Approximate values from a learned model for real and hypothetical materials (not simulated directly):

We ran ML-r²SCAN on the (010) surface of HoRh4Ge2 in Pnma and found that its electron work function is 4.21 eV.
When a (0001) slab of trigonal Hf₃TaN₄ in P3̄m1, #164 is calculated with ML-r²SCAN, the electron work function is 4.54 eV.
When a (001) slab of tetragonal GdGaSe in I4/mmm, #139 is calculated with ML-r²SCAN, the electron work function is 4.17 eV.
When the (111) surface of Ba3AgO in Pm-3m is calculated with ML-r²SCAN+rVV10, the electron work function is 2.71 eV.
We ran ML-r²SCAN+D4 on a (001) slab of monoclinic VCu₃P₂ in P2₁, #4 and found that its electron work function is 4.75 eV.
When the (10-11) surface of BaAuAl in P63/mmc is calculated with ML-r²SCAN+rVV10, the electron work function is 2.67 eV.
When a (112) slab of orthorhombic WMoRuRh in Pmmm, #47 is calculated with ML-r²SCAN, the electron work function is 4.76 eV.
We ran ML-r²SCAN+rVV10 on a (331) slab of cubic PrZr in Fm3̄m, #225 and found that its electron work function is 3.13 eV.
When a (0001) slab of rhombohedral Tl₂TaSe₂ in R3m, #160 is calculated with ML-r²SCAN+rVV10, the electron work function is 3.09 eV.
We ran ML-r²SCAN on a (112) slab of tetragonal Ti₃Co₄ in I4/mmm, #139 and found that its electron work function is 3.78 eV.
We ran ML-GGA-PBEsol on a (203) slab of monoclinic Y₄Hf₆Au₂S₅ in C2/m, #12 and found that its electron work function is 3.49 eV.
When a (001) slab of tetragonal Sc₃MgAg₄ in P4/mmm, #123 is calculated with ML-r²SCAN, the electron work function is 3.54 eV.